Surrogate-model predictions

formula & symmetry & system & functional & remark & -5/-7 level relative to the VBM [eV] \\
\hline
polar orthorhombic HfO2 & Pca21 & Mo_Hf-H_i complex & ML-estimated HSE06 & shallow levels aren't counted & 6.05 \\